Calculated results with some random noise added

Within approximate r2SCAN, interstitial Mo [+2] in wurtzite AlN (unpaired electrons: 2) is found to have a migration barrier (within the (0 0 1) plane) of 2.32 eV.

The Al_Si-V_C pair in 3C-SiC was studied in approximate HSE06, where its ε(+1/0) above the valence band maximum equals 2.2 eV.

An aluminum atom occupying a zirconium site next to a Si_Hf substitution in Hf0.5Zr0.5O2 in hafnia's polar orthorhombic form, with Hf and Zr in alternate (001) planes was studied in approximate HSE06 (remark: some electrons of Al_Zr–Si_Hf(-2) may be the host's own), where its location of ε(-1/-2) above the valence band edge equals 5.48 eV.

Within approximate HSE06, the Sr_Hf-Ti_Hf complex in monoclinic HfO2 (remark: the host may rearrange around Sr_Hf–Ti_Hf(0); the host may rearrange around Sr_Hf(0)) is found to have a complex binding energy, Sr_Hf(0) + Ti_Hf(0) → Sr_Hf–Ti_Hf(0) of 1.33 eV.

As on Si's site next to interstitial F in alpha-quartz SiO2 (P3221) was studied in approximate HSE06 (remark: F_i can rearrange into a lower defect), where its complex binding energy, As_Si(+1) + F_i(0) → As_Si–F_i(+1) equals -0.28 eV.

Within approximate HSE06, a nearest-neighbor pair of Li substituting for Ga and a C atom occupying a N site in wurtzite GaN (P63mc) (remark: C_N–Li_Ga can rearrange into a lower defect) is found to have a neutral-state association energy of 0.99 eV.

Within approximate HSE06, a vacant Al site paired with the Mg-on-Al substitution at nearest-neighbour distance in θ-Al2O3 (remark: Mg_Al–v_Al(-4) may not be converged; Mg_Al–v_Al can rearrange into a lower defect; v_Al(-3) may not be converged) is found to have a Fermi-level-dependent binding energy at mid-gap of -0.83 eV.

Zn on the Si sublattice next to interstitial Co in silicon was studied in approximate HSE06, where its binding energy of the -1 complex equals 1.21 eV.